Approximate values from a learned model for real and hypothetical materials (not simulated directly):

With ML-r2SCAN meta-GGA, we obtain for a neutral vacancy on the magnesium sublattice in tetragonal Zr5MgAs in P4/mmm (Mg-rich) an energy of formation of 2.1 eV.
With ML-r2SCAN meta-GGA, we obtain for triclinic Ga2BeMg6GeP3N5 in P-1 a bulk modulus B_0 of 108 GPa.
With ML-r2SCAN meta-GGA, we obtain for triclinic Ag3La3Te4Se2 in P-1 an effective mass of holes of 0.6 m0.
Calculations on the junction between CdS1−xSex (x = 0.875) and In0.125Al0.5Ga0.375Sb, pseudomorphic on InP(001) with ML-HSE06 with spin–orbit coupling (remark: this method failed a lab check) yield an E_v(CdS0.125Se0.875) - E_v(In0.125Al0.5Ga0.375Sb) of -1.5 eV.
Calculations on the (10-1) surface of W9O23F8 in Cm with ML-r²SCAN+U+rVV10 yield a surface formation energy of 0.6 J/m^2.
With ML-r2SCAN meta-GGA, we obtain for monoclinic Ag8Mn2Ta in C2/m a free-carrier plasma frequency of 3.3 eV.
With ML-r²SCAN with HSE06 band edges, we obtain for N on O's site in La3InO6 in Cmc21 (in the growth that favours it most) (remark: further charges may be stable) a midgap formation energy of 2.6 eV.
With ML-r2SCAN meta-GGA, we obtain for the (10-10) surface of TlSn2F5 in P3 (from the bulk band edges) an IP of 5.9 eV.